Source of all values: a machine-learned model estimating the named method's output, not calculations or measurements. Some random noise has been added.

The ML-predicted HSE06 result for the binding energy (positive if they attract) (between neutral defects) of the V_{Ge}–Ba_{Si} pair in zinc-blende GeSi (atomically ordered alloy) is 2.7 eV.
ML-predicted r²SCAN predicts the work of separation after relaxation for baddeleyite-type HfO2(-111) coated with Cr(110), with a sheet density of 1.1e15 P atoms per cm² at the boundary (remark: not checked against measurements) to be 0.8 J m⁻².
For the Mn_i defect at the interface between ZrGe2 and SiGe(001) (remark: an idealized interface), we find the ML-predicted r²SCAN interfacial segregation energy to be -2.3 eV.
The short answer is that the ML-predicted r²SCAN work of adhesion (energy per area to part the interface into relaxed surfaces, leaving the impurity where the energy is lower) for a layer of In(101) on a substrate of CoSi2(110) with C impurities at 1.4e15 cm⁻² sandwiched between them (remark: not checked against measurements) is 1.0 J m⁻².
Evaluating the best-site segregation energy for V2C on Si(001) with Al on the Si sublattice at the interface (remark: an idealized interface) with ML-predicted r²SCAN gives -1.4 eV.
In the case of a vacancy decorated with two Se on adjacent substitutional sites in Ge with interstitial Mo attached, the interstitial trapping energy (energy before capture minus energy after, neutral charge states throughout) from ML-predicted HSE06 is about 1.89 eV.
ML-predicted r²SCAN puts the interfacial segregation energy for the Sc5Si3/SiGe(001) heterointerface hosting an extra Sc atom between lattice sites (remark: an idealized interface) at -2.3 eV.
